Surrogate-model predictions for possibly hypothetical materials (not calculations).

formula	symmetry	case	method	remark	result
amorphous InSbTe (atomic ratio In:Sb:Te = 43:15:42)	-	-	ML-r²SCAN+rVV10	a learned potential made the glass	gravimetric density 6.0 g/cm^3
(001) PdFeOTe surface	P4/nmm, tetragonal	-	an ML model of the study of adsorption in HSE06 (starting from r²SCAN's structures)	-	F adsorption energy (HSE06) 0.6 eV
amorphous AgSnTe (atomic ratio Ag:Sn:Te = 14:12:74)	-	-	ML-r²SCAN+rVV10	a learned potential made the glass	gravimetric density 6.3 g/cm^3
FeBa3O4	R-3, rhombohedral	neutral oxygen vacancy, O-rich	ML-r²SCAN+U	-	formation energy 5.2 eV
Nb5Ta6	C2/m, monoclinic	-	ML-r²SCAN	-	direction-averaged coefficient of linear thermal expansion (CLTE) at 300 K 7 ×10⁻⁶ K⁻¹
Cs2PtF6	P-3m1	-	ML-r²SCAN	-	shear modulus 12 GPa
crystalline HfMoC2 on a-SiO2	-	-	ML-r²SCAN	a learned potential made the glass	unrelaxed work of adhesion 1.0 J m⁻²
(11-21) Ni3Mg2La surface	P6/mmm, hexagonal	-	ML-RPBE	-	RPBE ΔE_ads(*O) -1.8 eV
LaIn2Pd	Cmcm	neutral Pd vacancy, Pd-rich	ML-r²SCAN	-	formation energy 1.8 eV
KAuNO3F	Pmc21, orthorhombic	-	ML-r²SCAN	without LO-TO splitting	top zone-centre optical mode 1507 cm⁻¹
(010) MoSrO3 surface	P21/m, monoclinic	from the bulk band edges	ML-r²SCAN+U	-	IP 4.0 eV
amorphous GaSbTeSe (atomic ratio Ga:Sb:Te:Se = 6:49:27:18)	-	-	ML-r²SCAN+D3	a learned potential made the glass	predicted bandgap without tail states 1.1 eV
Cd2CaSe3	Imm2, orthorhombic	temperature: 300	ML-r²SCAN+rVV10	-	isotopically pure average lattice thermal conductivity at 300 K (r2SCAN, BTE) 2.2 W m-1 K-1
Pt7AsGe2	I4/mmm	-	ML-r²SCAN	-	plasma energy 4.2 eV
junction between InAs and In0.375Al0.3125Ga0.3125As0.875Sb0.125 (substrate: In0.75Al0.25As(001))	-	-	ML-HSE06+SOC	this method failed a lab check	CBM of In0.375Al0.3125Ga0.3125As0.875Sb0.125 relative to InAs 0.5 eV
Ti	P63/mmc, hexagonal	dilute limit of Ru doping	ML-r²SCAN	-	solution energy referenced to the solute's elemental chemical potential -0.2 eV
PdS	P42/m, tetragonal	hydrogen in an interstitial position	ML-HSE	further charges may be stable	ε(+1/0) − E_v 0.8 eV
ZnO-ZrO2-In2O3 glass (molar ratio 59.6:34:6.4)	-	-	ML-r²SCAN+rVV10	a learned potential made the glass	formation energy -2.4 eV atom⁻¹
double perovskite NbTmBa2O6	-	potassium replacing barium, in the growth that favours it most	ML-r²SCAN with HSE06 band edges	further charges may be stable	defect formation energy at mid-gap -0.4 eV
RhPdNiCo4C5	C2/m, monoclinic	-	ML-r²SCAN	-	shear modulus 89 GPa
Be7MgTe8	F-43m, cubic	aluminum replacing beryllium	ML-HSE	further charges may be stable	ε(+1/0) − E_v 2.4 eV
O-terminated diamond(110)–LaSn3 interface	-	-	ML-r²SCAN	-	interfacial energy -1.2 J m⁻²
Mo(110) on LaInO3(100) (orthorhombic perovskite structure)	-	-	ML-r²SCAN+rVV10	this method failed a lab check	ideal work of separation 2.7 J m⁻²
Cd2In8W3O14	R3m	-	ML-HSE	-	high-frequency dielectric constant 6.9
(110) FeDy3Ge3 surface	C2/m, monoclinic	-	ML-r²SCAN+rVV10	-	surface energy per unit area 1.5 J m⁻²
bilayer SbI3	-	-	ML-r²SCAN+rVV10	this method failed a lab check	W_sep 0.19 J m⁻²
amorphous Mg38Hf37S25 oxide	-	-	ML-r²SCAN+rVV10	a learned potential made the glass	elastic modulus 103 GPa
CaSrSi	F-43m	-	ML-r²SCAN	-	effective mass (holes) 2.6 m_0
In6Sr2RaSiO13	P-6, hexagonal	-	ML-r²SCAN	-	high-frequency dielectric constant 4.3
amorphous GeSiSbSeS (atomic ratio Ge:Si:Sb:Se:S = 34:9:10:36:11)	-	-	an ML model of a learned potential	-	specific mass 4.2 g/cm^3
ZnMg2S3	Cmc21, orthorhombic	magnesium self-interstitial, in the growth that favours it most	ML-r²SCAN with HSE06 band edges	further charges may be stable	defect formation energy at mid-gap 1.6 eV
In2AlSc3S9	Cmcm, orthorhombic	-	ML-r²SCAN	-	formation energy per atom -1.5 eV atom⁻¹